Within ML-DD-RSH-CAM, a sulfur vacancy defect ($\mathrm{Vac_{S}}$) in RbNdS$_{2}$ (space group R$\bar{3}$m, #166) (remark: further charges may be stable; 4f levels left out) is found to have a (+/0) donor level above the valence band of 3.47 eV.
the 1L TiS$_{3}$/1T-TaSe$_{2}$ interface was studied in ML-r2SCAN+rVV10, where its W$_{ad}$ (unrelaxed) equals 0.30 J/m2.